Values estimated by a neural network (not calculations)

[ML-r²SCAN] LaPdW5 (P4/mmm): reflectance at 550 nm = 57 %
[ML-r²SCAN] Na4RhIr3 (Pmmm, orthorhombic): reflectance at 550 nm = 54 %
[ML-r²SCAN] Zn2Ni15Y2 (R-3m, rhombohedral): reflectance at 550 nm = 61 %
[ML-r²SCAN] Zn2AuSr8 (P-1, triclinic): reflectance at 550 nm = 62 %